RT ML-estimated bandgap of Tl2CdSn3Se8: 1.52 eV
The accepted ML-estimated E_g of potassium lithium oxide (KLiO) is 3.92 eV.